# Approximate values from a learned model for materials that may not exist

Crystal; Symmetry; Method; ħω_p [eV]
Ir2BaSi; P21/m; ML-DFT (r2SCAN); 2.85